Surrogate-model predictions

Calculations on Fm-3m ThN(100) on Fd-3m La2Hf2O7(110) with surrogate r2SCAN+rVV10 (remark: this method failed a lab check: work of separation) yield a work of interfacial separation of 1.6 J/m2. Calculations on an IrO$_{2}$(110)/AgYTe$_{2}$(100) stack with surrogate r2SCAN+rVV10 (remark: this method failed a lab check: work of separation) yield a work of interfacial separation of 2.1 J/m2. With surrogate r2SCAN+rVV10, we obtain for a HfTe$_{3}$(001)/Bi$_{2}$O$_{2}$Se(103) stack (remark: this method failed a lab check: work of separation) a work of interfacial separation of 0.4 J/m2. Calculations on an Al(100)/Y$_{2}$C$_{3}$(100) stack with surrogate r2SCAN+rVV10 yield a work of interfacial separation of 1.8 J/m2. Calculations on a Li$_{2}$AgSb(110)/RbCl(110) stack with surrogate r2SCAN+rVV10 yield a work of interfacial separation of 0.6 J/m2. Calculations on C2/m NbSb2(20-1) on P6322 Ni3N(10-11) with surrogate r2SCAN+rVV10 yield a work of interfacial separation of 3.1 J/m2. With surrogate r2SCAN+rVV10, we obtain for P-421c Pd4Se(001) on C2/m CoGe(110) a work of interfacial separation of 3.5 J/m2. With surrogate r2SCAN+rVV10, we obtain for a LiF(100)/In$_{4}$Se$_{3}$(100) stack a work of interfacial separation of 0.3 J/m2. With surrogate r2SCAN+rVV10, we obtain for Pm-3n V3Si(100) on Pm-3m Sr3BiN(100) (remark: this method failed a lab check: work of separation) a work of interfacial separation of 2.1 J/m2. Calculations on Fm-3m Pd(110) on P4/nmm LaCuOSe(102) with surrogate r2SCAN+rVV10 (remark: this method failed a lab check: work of separation) yield a work of interfacial separation of 1.9 J/m2. With surrogate r2SCAN+rVV10, we obtain for a cubic GeTe(100)/cubic CuI(100) stack a work of interfacial separation of 0.5 J/m2. Calculations on an In$_{4}$Te$_{3}$(010)/FeSi(110) stack with surrogate r2SCAN+rVV10 yield a work of interfacial separation of 1.1 J/m2. With surrogate r2SCAN+rVV10, we obtain for a Pt$_{3}$Si(10$\bar{1}$)/BiO$_{2}$(100) stack (remark: this method failed a lab check: work of separation) a work of interfacial separation of 1.6 J/m2. Calculations on a MoSi$_{2}$(110)/Sr$_{3}$Ti$_{2}$O$_{7}$(001) stack with surrogate r2SCAN+rVV10 (remark: this method failed a lab check: work of separation) yield a work of interfacial separation of 1.1 J/m2. With surrogate r2SCAN+rVV10, we obtain for a DyH$_{2}$(110)/CuMnAs(001) stack a work of interfacial separation of 2.2 J/m2. Calculations on a Ti$_{3}$AlC$_{2}$(0001)/Ta$_{2}$AlC(0001) stack with surrogate r2SCAN+rVV10 yield a work of interfacial separation of 5.5 J/m2. With surrogate r2SCAN+rVV10, we obtain for a B$_{13}$C$_{2}$(01$\bar{1}$2)/TiAl$_{3}$(001) stack a work of interfacial separation of 4.6 J/m2. With surrogate r2SCAN+rVV10, we obtain for Pm-3m BaNbO3(110) on Fm-3m Al(111) a work of interfacial separation of 1.2 J/m2. With surrogate r2SCAN+rVV10, we obtain for an In(001)/Mo$_{5}$Ge$_{3}$(100) stack a work of interfacial separation of 1.8 J/m2. With surrogate r2SCAN+rVV10, we obtain for a CsPbCl$_{3}$(100)/BaB$_{2}$Se$_{6}$(001) stack a work of interfacial separation of 0.3 J/m2. Calculations on a VN(100)/Ta$_{2}$C(01$\bar{1}$1) stack with surrogate r2SCAN+rVV10 yield a work of interfacial separation of 3.5 J/m2. With surrogate r2SCAN+rVV10, we obtain for a V$_{3}$Sb(100)/In(110) stack a work of interfacial separation of 2.3 J/m2. With surrogate r2SCAN+rVV10, we obtain for a Ta$_{2}$Si(101)/TbHg(100) stack a work of interfacial separation of 3 J/m2. Calculations on a Si(100)/Ba$_{2}$In$_{2}$O$_{5}$(100) stack with surrogate r2SCAN+rVV10 yield a work of interfacial separation of 2.7 J/m2. With surrogate r2SCAN+rVV10, we obtain for a LaH$_{2}$(111)/YPt$_{3}$(100) stack a work of interfacial separation of 3.5 J/m2. With surrogate r2SCAN+rVV10, we obtain for a Re(10$\bar{1}$1)/Cu$_{2}$O(111) stack (remark: this method failed a lab check: work of separation) a work of interfacial separation of 3.1 J/m2. With surrogate r2SCAN+rVV10, we obtain for P6/mmm TaB2(10-11) on Im-3m Nb(100) a work of interfacial separation of 4 J/m2. With surrogate r2SCAN+rVV10, we obtain for R-3m Tl2O(0001) on Pnnm InS(101) a work of interfacial separation of 0.5 J/m2. With surrogate r2SCAN+rVV10, we obtain for a TaNi$_{2}$(001)/RbHoO$_{2}$(10$\bar{1}$1) stack (remark: this method failed a lab check: work of separation) a work of interfacial separation of 0.7 J/m2. With surrogate r2SCAN+rVV10, we obtain for P63/mmc PtSb(10-11) on Pm-3m TmIn3(100) a work of interfacial separation of 2.5 J/m2. With surrogate r2SCAN+rVV10, we obtain for Cmcm V2B3(010) on R-3m Sb(0001) a work of interfacial separation of 2.1 J/m2. With surrogate r2SCAN+rVV10, we obtain for I4/mcm CoSn2(100) on Pm-3m ScPt(110) a work of interfacial separation of 1.9 J/m2.